Q: What does ML-DFT (r2SCAN) give for Ti45Se16 [C2/m, No. 12]?
A: The cohesive energy is 4.84 eV/atom.

Task: estimate the ML-r²SCAN+rVV10 result for BaScBi [I4/mmm, No. 139].
Answer: interband ε2 (0.5 eV) 14.9

Task: estimate the ML-DFT (r2SCAN) result for Ca3Pt2Au2 [Cmmm, No. 65].
Answer: states at the Fermi level 0.345 per eV per atom

Q: What does ML-r²SCAN+U give for NiAuO2 [R-3m, No. 166]?
A: The magnetisation is 0.294 T.